{"formula": "MnAl3Ge", "sg": "F-43m", "xc": "ML-r2SCAN", "B_0 [GPa]": 84}
{"formula": "CsRbLa2Co2S6", "sg": "Pca21", "xc": "ML-r²SCAN+rVV10", "B_0 [GPa]": 40.1}
{"formula": "ZnOGa", "sg": "#107", "xc": "ML-r2SCAN", "B_0 [GPa]": 95}
{"formula": "NdVO₃", "sg": "#2", "xc": "ML-r²SCAN+U", "B_0 [GPa]": 172}
{"formula": "La₃RhAg", "sg": "#119", "xc": "ML-r2SCAN", "B_0 [GPa]": 45.7}
{"formula": "TiNbZn", "sg": "#12", "xc": "ML-r2SCAN", "B_0 [GPa]": 136}
{"formula": "SmMoO4Br", "sg": "C2/m", "xc": "ML-r2SCAN", "B_0 [GPa]": 66}
{"formula": "SrNi₄P₃", "sg": "#123", "xc": "ML-r2SCAN", "B_0 [GPa]": 101}